ML-r2SCAN predicts that Sr at infinite dilution in Ir (space group No. 225) has a ΔH_sol (elemental solute reference) of 3.53 eV.